Surrogate-model predictions

monoclinic zirconium(IV) oxide (P2_1/c), defect pair of Ba incorporated on the Zr sublattice and Hf incorporated on the Zr sublattice | surrogate HSE06 | binding energy (positive if they attract) (Ba_Zr(-2) + Hf_Zr(0) → Ba_Zr–Hf_Zr(-2)): 0.03 eV